Estimated by a model fitted to DFT

Within estimated r²SCAN+rVV10, Fm-3m Co2MnSi(211) on P63/mmc NiAs(10-10) is found to have an interfacial work of separation of 2.5 J m-2.
Fd-3m YPt2(110) on Cc Cu2GeS3(010) was studied in estimated r²SCAN+rVV10 (remark: this method failed a lab check: work of separation), where its interfacial work of separation equals 2.1 J m-2.
Within estimated r²SCAN+rVV10, Nb-terminated NbB2(0001) covered by Sr(001) (remark: this method has passed no lab check, and failed one on pairs that react) is found to have an interfacial work of separation of 1.7 J m-2.
Within estimated r²SCAN+rVV10, tetragonal Zr5Te4(100) on A15 Nb3Te(100) is found to have an interfacial work of separation of 1.4 J m-2.
orthorhombic AuSn4(001) on orthorhombic Ag2SO4(111) was studied in estimated r²SCAN+rVV10 (remark: this method failed a lab check: work of separation), where its interfacial work of separation equals 0.8 J m-2.
cubic TaC(100) on cubic LiCl(100) was studied in estimated r²SCAN+rVV10 (remark: this method failed a lab check: work of separation), where its interfacial work of separation equals 0.4 J m-2.
Immm RbO(011) on Fm-3m KCl(110) was studied in estimated r²SCAN+rVV10, where its interfacial work of separation equals 0.3 J m-2.
hexagonal Ti2InN(0001) on hexagonal Zr(10-11) was studied in estimated r²SCAN+rVV10, where its interfacial work of separation equals 3.9 J m-2.
Within estimated r²SCAN+rVV10, orthorhombic SrNbO3(101) on cubic NaCl(100) (remark: this method failed a lab check: work of separation) is found to have an interfacial work of separation of 1.1 J m-2.
Pnma Cr3C(011) on I41/a CaMoO4(001) was studied in estimated r²SCAN+rVV10 (remark: this method failed a lab check: work of separation), where its interfacial work of separation equals 2.2 J m-2.
GaPO4(01−12) covered by CoAl(110) was studied in estimated r²SCAN+rVV10 (remark: this method failed a lab check: a work of adhesion's change between two substrates), where its interfacial work of separation equals 1.2 J m-2.
Within estimated r²SCAN+rVV10, orthorhombic Pd3Te2(010) on fcc Rh(100) is found to have an interfacial work of separation of 3.2 J m-2.
antiperovskite Ti3InN(110) on B2 PrMg(100) was studied in estimated r²SCAN+rVV10, where its interfacial work of separation equals 2.6 J m-2.
MoN(0001) covered by Zr(0001) was studied in estimated r²SCAN+rVV10 (remark: this method has passed no lab check, and failed one on pairs that react), where its interfacial work of separation equals 5.2 J m-2.
orthorhombic Ni2Ge(100) on pyrochlore Bi2Ir2O7(100) was studied in estimated r²SCAN+rVV10, where its interfacial work of separation equals 2.1 J m-2.
Within estimated r²SCAN+rVV10, Fm-3m Rh2P(111) on I4/mmm Ba2HfS4(001) (remark: this method failed a lab check: work of separation) is found to have an interfacial work of separation of 1.1 J m-2.
Within estimated r²SCAN+rVV10, hexagonal Co(0001) on tetragonal Co2B(101) is found to have an interfacial work of separation of 4.1 J m-2.
Within estimated r²SCAN+rVV10, 413 MAX phase AlTi4N3(0001) on orthorhombic CaH2(011) (remark: this method failed a lab check: work of separation) is found to have an interfacial work of separation of 2.1 J m-2.
Within estimated r²SCAN+rVV10, I-42m Cu2CdSnTe4(101) on Pn-3m SiC2N4(110) is found to have an interfacial work of separation of 0.4 J m-2.
cubic PrN(100) on cubic Cu3NbS4(110) was studied in estimated r²SCAN+rVV10, where its interfacial work of separation equals 1 J m-2.
Within estimated r²SCAN+rVV10, Heusler Co2MnSn(111) on rhombohedral KNdS2(0001) (remark: this method failed a lab check: work of separation) is found to have an interfacial work of separation of 0.6 J m-2.
Within estimated r²SCAN+rVV10, cubic LaRu2(111) on monoclinic Pt3Si(11-1) is found to have an interfacial work of separation of 3.6 J m-2.
Within estimated r²SCAN+rVV10, rock-salt TbTe(100) on rhombohedral Ga3PO7(11-20) (remark: this method failed a lab check: work of separation) is found to have an interfacial work of separation of 2 J m-2.
Within estimated r²SCAN+rVV10, cubic Rb2SnCl6(110) on monoclinic ZrS3(001) is found to have an interfacial work of separation of 0.2 J m-2.
Within estimated r²SCAN+rVV10, cubic ScAuSn(110) on orthorhombic Ca3AsN(100) is found to have an interfacial work of separation of 1.6 J m-2.
C-terminated Ti3AlC(001) covered by Ca(111) was studied in estimated r²SCAN+rVV10 (remark: this method has passed no lab check, and failed one on pairs that react), where its interfacial work of separation equals 1.6 J m-2.
Within estimated r²SCAN+rVV10, F-43m BeTe(110) on P63/mmc CuScO2(11-20) is found to have an interfacial work of separation of 0.9 J m-2.
cubic V3Ge(111) on cubic K2PdCl6(111) was studied in estimated r²SCAN+rVV10 (remark: this method failed a lab check: work of separation), where its interfacial work of separation equals 2.4 J m-2.
Within estimated r²SCAN+rVV10, MoO2(010) covered by Na(110) (remark: this method has passed no lab check, and failed one on pairs that react) is found to have an interfacial work of separation of 1.6 J m-2.
Within estimated r²SCAN+rVV10, rhombohedral Ni3Se2(10-11) on cubic RbI(100) (remark: this method failed a lab check: work of separation) is found to have an interfacial work of separation of 0.3 J m-2.
Fm-3m Cu(111) on Fm-3m Ag(110) was studied in estimated r²SCAN+rVV10, where its interfacial work of separation equals 2.4 J m-2.
Within estimated r²SCAN+rVV10, δ-NbN(100) on orthorhombic V6Si5(110) is found to have an interfacial work of separation of 2.7 J m-2.